Properties predicted by machine learning for real and hypothetical materials.

compound, symmetry, case, theory, remark, result
ZrIrSi, Cmcm, (112) surface, ML-r²SCAN, -, work function 4.3 eV
La3AlO6, Cmc21, (730) surface, ML-r2SCAN+rVV10, -, surface energy 1.2 J/m2
Zn3Ni2In3S8, P-4, -, ML-r²SCAN, -, predicted band gap 0.1 eV
amorphous Al-doped SrO (17 cation % Al), -, -, ML-r²SCAN, a learned potential made the glass, static dielectric constant 13
C₂PaSc (101̄4) surface, "R3̄m, rhombohedral", -, ML-r²SCAN, -, work function 3.2 eV
"interface of Si₁₋ₓGeₓ (x = 0.75) with Si₁₋ₓGeₓ (x = 0.125), strained to Ge (001)", -, -, ML-HSE06+SOC, this method failed a lab check, electron barrier from the first layer into the second -0.6 eV
As₂B₁₀H₁₆Li₄O₁₀, "P1̄, triclinic", -, ML-r2SCAN and r2SCAN+rVV10, -, electronic permittivity 2.5
AlGa₃Sb₄, "P4̄3m, cubic", "Al/Ga site exchange, charge: 0", ML-r²SCAN, -, energy to exchange two nearby atoms 0.0 eV
Ag4Al, I4/m, "neutral Ag vacancy, Ag-rich", ML-r²SCAN, -, formation energy 0.6 eV
LaB₆/AlGaN₂(0001̄) interface, -, -, ML-r2SCAN with HSE06 band edges, this method failed a lab check, electron barrier 1.8 eV
Ir(111)/1L α-In₂Se₃ (tetrahedral In down) contact, -, -, ML-r2SCAN+rVV10 with HSE06 band edges, this method failed a lab check, electron barrier 0.6 eV
Ca₄Hf₃O₁₂Zr (101) surface, "I4mm, tetragonal", -, ML-r2SCAN+rVV10, -, surface energy 1.4 J/m2